Estimated by a model fitted to DFT

{"formula": "Nb2C(100) (Pnma) on top of Ba2HfS4(001) (I4/mmm)", "xc": "ML-r²SCAN+rVV10", "remark": "this method failed a lab check: work of separation", "W_sep [J/m2]": 1.95}
{"formula": "CaCrO4(100) (I41/amd) on top of ZrO2(101) (P42/nmc)", "xc": "ML-r²SCAN+rVV10", "W_sep [J/m2]": 1.09}